Machine-learning estimates, not calculations

Calculations on a complex of titanium on the boron site and a lithium interstitial in cubic BAs in F-43m with ML-HSE06 (remark: shallow levels aren't counted) yield a +2/+1 thermodynamic level (from VBM) of 0.52 eV. Calculations on B on Hf's site next to Zr on Hf's site in monoclinic HfO2 in P21/c with ML-HSE06 yield a charge-conserving binding energy for B_Hf(-2) + Zr_Hf(0) → B_Hf–Zr_Hf(-2) of 0.1 eV. With ML-predicted HSE06, we obtain for Ge on Zn's site next to Si on Zn's site in wurtzite ZnO a Fermi-level-dependent binding energy at mid-gap of -1.81 eV. Calculations on the Si_C-C_i complex in C in Fd-3m with ML-predicted HSE06 yield a binding energy (positive if they attract) (between neutral defects) of 1.21 eV.